ML-r²SCAN with HSE06's shift gives amorphous tin indium gallium oxide (Sn$_{0.47}$In$_{0.39}$Ga$_{0.14}$O$_{1.735}$) (remark: a learned potential made the glass; this method failed a lab check) a refractive index at 633 nm of 2.079.
ML-r²SCAN with HSE06's shift gives a-Si–P (56 at.% Si and 44 at.% P, 2.384 g/cm3) (remark: a learned potential made the glass; this method failed a lab check) a refractive index at 633 nm of 3.77.
ML-r²SCAN with HSE06's shift predicts that a-Ba$_{0.71}$Si$_{0.29}$O$_x$ (remark: a learned potential made the glass; this method failed a lab check) has a refractive index at 633 nm of 1.820.
ML-r²SCAN with HSE06's shift gives amorphous C47Si18B22Y13 at 2.850 g/cm³ (remark: a learned potential made the glass; this method failed a lab check) a refractive index at 633 nm of 2.85.
ML-r²SCAN with HSE06's shift gives amorphous titanium silicon oxide (Si/(Ti+Si) = 0.33) (remark: a learned potential made the glass; this method failed a lab check) a refractive index at 633 nm of 2.029.
ML-r²SCAN with HSE06's shift predicts that a-Si$_{0.56}$Ca$_{0.23}$B$_{0.21}$O$_x$ (remark: a learned potential made the glass; this method failed a lab check) has a refractive index at 633 nm of 1.547.
ML-r²SCAN with HSE06's shift gives a-Sn$_{0.6}$Ge$_{0.22}$Zn$_{0.11}$Hf$_{0.07}$O$_x$ (remark: a learned potential made the glass; this method failed a lab check) a refractive index at 633 nm of 2.006.
ML-r²SCAN with HSE06's shift gives amorphous Ir59Y32Al9 oxide (remark: a learned potential made the glass; this method failed a lab check) a refractive index at 633 nm of 2.123.